Approximate values: calculated results with some random noise added.

Property: hole barrier; system: Sr on GaN(000-1) (remark: this method failed its lab check); approximate r²SCAN with HSE06 band edges value: 1.4 eV.
Our approximate r²SCAN+rVV10 with HSE06 band edges estimate of the hole barrier for Pd(111) deposited on Ba<sub>5</sub>Nb<sub>4</sub>O<sub>15</sub>(0001) (remark: this method failed a lab check: a barrier's change between two metals on one substrate) is about 3.3 eV.
With exchange and correlation described by approximate r²SCAN+rVV10 with HSE06 band edges, the hole barrier for Be(0001) deposited on SrTiO<sub>3</sub>(110) (remark: this method failed a lab check: a barrier's change between two metals on one substrate) is about 3.3 eV.
The approximate r²SCAN+rVV10 with HSE06 band edges functional places the hole barrier for Ta(111) deposited on cubic HfO<sub>2</sub>(111) (remark: this method failed a lab check: a barrier's change between two metals on one substrate) at about 3.5 eV.
As for ZrGa on InGaAs<sub>2</sub>(001) (remark: this method failed its lab check), the hole barrier with approximate r²SCAN with HSE06 band edges comes out at about 0.4 eV.
In this work, the hole barrier for YB<sub>12</sub>(100) deposited on Ca<sub>3</sub>WO<sub>6</sub>(010) (remark: this method failed a lab check: a barrier's change between two metals on one substrate) at the approximate r²SCAN+rVV10 with HSE06 band edges level is about 3.68 eV.
For Ho<sub>2</sub>Mg<sub>2</sub>O<sub>5</sub>/1L MoSe<sub>2</sub> (remark: a learned potential made the glass; this method failed its lab check; 4f levels left out), the approximate r²SCAN with hybrid band edges hole barrier is 1.0 eV.
The hole barrier for Be3Mo on amorphous ZrO2 (remark: a learned potential made the glass; doubtful), according to approximate r²SCAN with HSE06 band edges, is 4.2 eV.
Method: approximate r²SCAN+rVV10 with HSE06 band edges; property: hole barrier; structure: I41md NbP(001) on F-43m GaP(100) (remark: this method failed a lab check: a barrier's change between two metals on one substrate); value: about 0.39 eV.
For monolayer GaS on Pb(111) (remark: this method failed a lab check: a barrier's change between two contacts, against spectra), the hole barrier at the approximate r²SCAN+rVV10 with HSE06 band edges level of theory is 2.21 eV.
Turning to Fm-3m TaC(100) on R-3m RbErS2(10-11) (remark: this method failed a lab check: a barrier's change between two metals on one substrate; 4f levels left out), the approximate r²SCAN+rVV10 with HSE06 band edges hole barrier amounts to 2.8 eV.
Note that the approximate r²SCAN+rVV10 with HSE06 band edges hole barrier for TaB(010) deposited on GeAsSe(001) (remark: this method failed a lab check: a barrier's change between two metals on one substrate) is about 1.06 eV.
Estimated hole barrier for ScGa2 on AlGaSb2(110) (remark: this method failed its lab check) (approximate r²SCAN with HSE06 band edges): 1.07 eV.
Result for NiB(010) deposited on Ba<sub>2</sub>ZnAs<sub>2</sub>(010) (remark: this method failed a lab check: a barrier's change between two metals on one substrate), approximate r²SCAN+rVV10 with HSE06 band edges level, hole barrier: 0.8 eV.
As for Ag<sub>3</sub>Sn on 6H-SiC(000-1) (remark: this method failed its lab check), the hole barrier with approximate r²SCAN with HSE06 band edges comes out at about 0.3 eV.
In the approximate r²SCAN+rVV10 with HSE06 band edges description of MoSi<sub>2</sub>(001) deposited on Cu<sub>2</sub>CdSiTe<sub>4</sub>(001) (remark: this method failed a lab check: a barrier's change between two metals on one substrate), the hole barrier is about 0.68 eV.
The approximate r²SCAN with HSE06 band edges data give the hole barrier for ZrRuSi on Si(110) (remark: this method failed its lab check) as 0.37 eV.
For a system consisting of PdGe on Ga<sub>2</sub>AsSb(001) (remark: this method failed a lab check: a barrier's change between two contacts on one III–V crystal; this method failed a lab check: a barrier's change between two nitrides or other such compounds on Si or Ge), the approximate r²SCAN with HSE06 band edges hole barrier is about 0.77 eV.
